Estimates, from a fitted model

# ML-estimated bulk modulus [GPa]
FeCo3O6 | 212
tetragonal TiTeO4 (space group I41/amd, tetragonal) | 78
Ho2Si4Sb6C | 61
SrMn3 | 43.2
ZnC12N4Cl2 | 15.2
CaYbSi4N7 | 181
Sc3PbN | 110
YSi2O2 | 111
Y0.992La0.008Sb0.99V0.01O4 | 162
PdV2 | 192
Zr0.4Hf0.6Fe2 | 158
CuAs4O11 | 58
Ca2Fe7 | 89
orthorhombic Ni2H4PbO6 (space group Pnma, orthorhombic) | 75
B2GaSb3 | 87
hexagonal In2TeO2 (space group P63/mmc, hexagonal) | 76
HoGe10Os2 | 123
cubic RuAu (space group Pm-3m, cubic) | 217
Tl0.2Cu4.8Ba2Ca3O11 | 102
As3Ge2Pt | 106
YbO2 | 177
NiAs6Rh | 120
AlSbF10 | 18.5
Ba3Sc2O5Se | 88